# ML estimates for known or invented materials (not first-principles results)

| compound | space group | system | theory | remark | result |
|---|---|---|---|---|---|
| CdGe<sub>2</sub>Se<sub>2</sub> | P-3m1, #164 | - | ML-r2SCAN+rVV10 | - | plasma energy 0.69 eV |
| TaSrO<sub>2</sub>N | Pmn2<sub>1</sub>, #31 | - | ML-r²SCAN | - | total (electronic + ionic) dielectric constant 66 |
| Pt | Im-3m, #229 | Nb in dilute solid solution | ML-r²SCAN | - | E<sub>sol</sub> relative to the pure solute element -3.54 eV |
| InAlP (In content 18.75%)/Al<sub>0.1875</sub>Ga<sub>0.8125</sub>As<sub>0.5</sub>P<sub>0.5</sub>, pseudomorphic on GaAs(110) | - | - | ML-HSE06 with spin–orbit coupling | this method failed a lab check | valence band offset of In<sub>0.1875</sub>Al<sub>0.8125</sub>P with respect to Al<sub>0.1875</sub>Ga<sub>0.8125</sub>As<sub>0.5</sub>P<sub>0.5</sub> -0.59 eV |
| BaS<sub>3</sub> | P-42<sub>1</sub>m, #113 | fluorine dopant on a sulfur site | ML-HSE06 | further charges may be stable | (−/0) charge transition level above the VBM 0.79 eV |
| orthorhombic Ta<sub>2</sub>ZnO<sub>6</sub> | - | - | ML-r2SCAN+U | without LO-TO splitting | highest Γ-point phonon frequency 909 cm⁻¹ |
| AlAsP (P content 68.75%)/InAlAs (In content 18.75%), pseudomorphic on InP(001) | - | - | ML-HSE06 with spin–orbit coupling | this method failed a lab check | conduction band offset of In<sub>0.1875</sub>Al<sub>0.8125</sub>As with respect to AlAs<sub>0.3125</sub>P<sub>0.6875</sub> 0.43 eV |
| (100)-oriented Sn<sub>2</sub>Re<sub>2</sub>Sr surface | P2<sub>1</sub>/m, #11 | - | ML-r²SCAN | - | specific surface energy 0.81 J/m2 |